Neural-network predictions (not simulated directly)

When an isolated Zr solute atom in chromium (Cr) (Im-3m) is calculated with ML-r²SCAN, the solution energy relative to the elemental solute is 1.8 eV.

When SeZn4 (Imma) is calculated with ML-r²SCAN, the bulk elastic modulus is 61 GPa.

We ran ML-r2SCAN+rVV10 on Ti5Si3(10−10) with a Cu3Au(111) overlayer (remark: this method failed a lab check) and found that its interfacial work of separation is 3.2 J/m2.

When a (131) slab of FeCu5 (Cmmm) is calculated with ML-RPBE, the E_ad of H using RPBE is -0.3 eV.

When amorphous Ta30Al28Si26P16 oxide is calculated with ML-r2SCAN+rVV10 (remark: a learned potential made the glass), the formation energy per atom (E_form) is -2.9 eV per atom.

When BaCoSn2Ge (R3m) is calculated with ML-r²SCAN, the estimated electronic band gap is 0.0 eV.

When KBaY(BO3)2 (R3m) is calculated with ML-HSE06, the electronic dielectric constant is 2.9.

We ran ML-r²SCAN on Be2Ge4P3S13 (P1) and found that its static dielectric constant κ is 11.

When the Cu(100)/1L BiOCl contact is calculated with ML-r2SCAN+rVV10 with HSE06 band edges (remark: this method failed a lab check), the n-type Schottky barrier is -0.4 eV.

When Mg2AlTaN4 (I-42m) (at 300 K) is calculated with ML-r²SCAN, the lattice thermal conductivity κ_pure of isotopically pure material is 62 W/mK.

We ran ML-HSE06 + SOC on Ge/MgS0.875Se0.125, (001) orientation, at the in-plane lattice constant of InP (remark: this method failed a lab check) and found that its barrier height for electrons going from Ge to MgS0.875Se0.125 is 0.8 eV.

We ran ML-r2SCAN+rVV10 on C8H13Br2NO4 (P21) and found that its electron effective mass m* is 8 m0.

When C vacancy in Zn3ZrC2O9 (Pmm2) is calculated with ML-r2SCAN with HSE06 band edges (remark: further charges may be stable), the (+/0) defect level above the top of the valence band is 1.4 eV.

When a (02-21) slab of La3Rh4Ga (R-3m) is calculated with an ML model of the study of adsorption in HSE06+D4 (starting from r2SCAN's structures), the HSE06+D4 adsorption energy of oxygen is -1.6 eV.

When glassy Al-Si-Sr-O (cation ratio Al:Si:Sr = 44:40:16) is calculated with ML-r²SCAN (remark: a learned potential made the glass), the estimated electronic band gap taking tail states into account is 4.4 eV.

When migration of the Ag vacancy in Ag2MgSnS4 (Pmn21) (ion charge: 1, path: the easiest) is calculated with ML-r2SCAN on a learned potential's paths, the activation energy for migration is 0.6 eV.

We ran ML-r²SCAN on a (121) slab of CaAlB14 (Imma) and found that its work function Φ is 4.4 eV.

When the MgCl2(0001) [P-3m1]/NaNO3(0001) [R-3c] interface is calculated with ML-r2SCAN+rVV10 with HSE06 band edges, the barrier height for holes going from MgCl2 to NaNO3 is -1.1 eV.

When Rb8Na3Sn2H15 (P21/c) is calculated with ML-r2SCAN+rVV10, the formation energy per atom is -0.3 eV per atom.

We ran ML-r2SCAN+U on Rb2BaPuO5 (Immm) and found that its electron effective mass m* is 8 m0.

When a (310) slab of Mg4MnS5 (I-4) is calculated with ML-r2SCAN+rVV10, the surface energy per unit area is 0.8 J/m2.

When Cs2InH5 (P4/mmm) is calculated with ML-r2SCAN+rVV10, the estimated electronic band gap is 1.8 eV.

We ran ML-r2SCAN with hybrid band edges on amorphous AlGaO3 on monolayer MoS2 (remark: a learned potential made the glass; this method failed a lab check) and found that its barrier height for electrons going from MoS2 to AlGaO3 is 1.0 eV.

We ran an ML model of a learned potential on glassy Si31.7Mg3Sc3O44.8N17.4 and found that its mass density (ρ) is 2.6 g/cm3.